Surrogate-model predictions

## MgO (Fm-3m), Ni_Mg bound to a nearest-neighbour Mg vacancy in charge state 0, rock-salt
ML-estimated HSE06 results
rate-limiting migration barrier: 2.42 eV

## ZrO2, Mo_i with charge +1, monoclinic
ML-estimated r2SCAN results
migration energy: 2.67 eV

## 3C-SiC, Ti_Si–V_Si complex carrying total charge -1
ML-HSE06 results
migration barrier: 4.56 eV